Estimates, from a fitted model

# ML-estimated bandgap [eV]; ML-estimated total thermal conductivity [W/mK]
Ba0.33Eu0.001Cl1.669I | 2.29, 0.58
yttrium indium nitride (Y0.41In0.59N) | 1.99, 10.7
SmAg3As4S11 | 1.82, 0.54
sodium nickel oxide (Na3Ni2O4) | 0.91, 4.22
Na0.6Li2.4ZnB5O10 | 4.26, 2.59
BPSr4S8 | 3.07, 0.96
copper platinum gold oxide (CuPtAuO4) | 1.16, 4.63
Ca2CoN2Cl | 1.26, 3.39
K9SbTe6 (I4/mcm) | 1.61, 0.66
dysprosium terbium iron oxide (Dy0.5Tb0.5FeO3) | 1.89, 3.77
Al4Zn2HgPb2S11 | 2.75, 0.80
Fe2SeO6 | 2.19, 7.5
manganese zinc gallium sulfide (Mn0.8Zn0.2Ga2S4) | 3.36, 3.24
PrTlO3 | 2.24, 2.16
calcium molybdenum nickel oxide (Ca2MoNiO6) | 1.96, 2.67
ErSI | 3.55, 2.02
potassium cesium thallium iodide (KCs2TlI6) | 2.32, 0.300
VAg2I2.6Br0.4O11 | 2.45, 0.66
Li2TiTe3O12 | 3.46, 4.02
Zn4Sb2I3 | 2.07, 1.48
SrTi0.4Ge0.6O3 | 3.25, 4.77
Li2TeS2.94Se0.06 | 1.96, 1.35
K0.03Na0.97NO2 (Imm2) | 3.12, 1.93
PbSbO2I0.97Cl0.03 | 2.51, 0.74